Estimates for ideal, clean interfaces

Calculations on CoPt (001) deposited on GaP (110) with ML-r²SCAN+rVV10 (remark: this method failed a lab check: work of separation) yield a separation work of 3.28 J m-2.
Calculations on Nb$_{4}$AlC$_{3}$ (0001) deposited on PrPt$_{2}$ (110) with ML-r²SCAN+rVV10 yield a separation work of 3.91 J m-2.
Calculations on Ag (110) deposited on ZnSe (100) with ML-r²SCAN+rVV10 (remark: this method failed a lab check: work of separation) yield a separation work of 1.07 J m-2.
Calculations on ZrS (001) deposited on MgAl$_{2}$O$_{4}$ (100) with ML-r²SCAN+rVV10 (remark: this method failed a lab check: work of separation) yield a separation work of 1.38 J m-2.